Surrogate-model predictions

ML-estimated HSE06 run on polar orthorhombic HfO2, Ti on Hf's site next to W on Hf's site finished: charge-conserving binding energy for Ti_Hf(-1) + W_Hf(-1) → Ti_Hf–W_Hf(-2) = 0.02 eV